Output of a DFT surrogate for materials that may not exist (not calculations)

compound & method & remark & formation energy [eV per atom] \\
\hline
non-crystalline Se-Ga (18 at.% Ga, balance Se) & ML-r2SCAN+D3 & a learned potential made the glass & -0.18 \\